Formula, Symmetry, System, Method, Remark, Result
PrOI(001) [P4/nmm]/InN(11-20) [P63mc] heterojunction, -, -, ML-r²SCAN+rVV10 with HSE06 band edges, 4f levels left out, barrier height for electrons going from the substrate to the film 2.3 eV
Ag2MgPtS4, I-42m, at 300 K, ML-DFT-r2SCAN, -, κ_lat (grain size 100 nm) 1.1 W/(m K)
Zn2SiAs4, No. 141, -, ML-r²SCAN+rVV10, -, average sound velocity 3.0 km/s
C8H12N2MgO4Se, No. 26, -, ML-r²SCAN+rVV10, -, C44 9 GPa
SrMg2Te3, Pnma, -, ML-r²SCAN + spin-orbit coupling, -, VB spin splitting 0.0 meV
W4TlCuLa2O16, No. 1, -, ML-DFT-HSE06, -, mean atomic volume 15 Å³/atom
ScCuGeSe3, No. 63, -, ML-DFT-r2SCAN, -, shear wave velocity 2.2 km/s
RbSc3Zn3CdSe10, P63, -, ML-r²SCAN+rVV10 and r²SCAN, -, maximum thickness-shear electromechanical coupling coefficient k² 1 %
InNi2La3, No. 123, -, ML-DFT-r2SCAN, -, ρλ along the most favorable axis 13 ×10⁻¹⁶ Ω m²
CaScSiNi3P2, No. 62, -, ML-DFT-r2SCAN, -, ρλ along the most favorable axis 14 ×10⁻¹⁶ Ω m²
CoBa4, No. 10, -, ML-DFT-r2SCAN, -, mean atomic volume 50 Å³/atom
ZnCa2As2, No. 14, -, ML-r²SCAN + spin-orbit coupling, -, valence-band linear Rashba/Dresselhaus spin-splitting coefficient 0.000 eV Å
Ga2Pd4MgSc, No. 166, -, ML-DFT-r2SCAN, -, spectral reflectance R(λ) at 633 nm 48 %
Mo6CSe5, No. 65, -, ML-DFT-r2SCAN, -, Im ε_inter at ħω = 2 eV 17
Ag2Y2ZrSe6, P-31m, -, ML-DFT-r2SCAN, -, C13 36 GPa
CoIr2S4, Fd-3m, at 300 K, ML-DFT-r2SCAN, -, ρc_v 2.1 MJ/(m³ K)
Ba2Se3Ca, No. 1, -, ML-DFT-HSE06, -, reflectance R (hν < E_g) 0.14
Sc3ZnOs2Pb2, Pm, -, ML-DFT-r2SCAN, -, ρλ product along the least favorable axis 31 ×10⁻¹⁶ Ω m²
LiNbSc2, No. 123, -, ML-DFT-r2SCAN, -, ρλ along the most favorable axis 13 ×10⁻¹⁶ Ω m²
C10Cs18MnN4O10, No. 12, -, ML-r²SCAN+U+rVV10 shifted to the HSE06 gap, -, zero-frequency electronic birefringence Δn(0) 0.06
Ir3Sn4Al, Pmmm, -, ML-DFT-r2SCAN, -, ⟨ε_2^inter⟩ (800–2500 nm) 26
Ca6SbAsPN, No. 2, "point defect Sb_N, at the defect's most favorable μ limit", ML-r²SCAN+rVV10 with HSE06 band edges, further charges may be stable, defect formation energy at the valence band maximum (q = 0) 2.5 eV
Pt7Cu4Mg21CsS31, No. 160, -, ML-DFT-r2SCAN, -, spin polarization at the Fermi level -46 %
MgCu2LiCs3Te4, No. 12, -, ML-r²SCAN+rVV10 shifted to the HSE06 gap, -, optical absorption coefficient for vertical transitions at a wavelength of 589 nm 0 per μm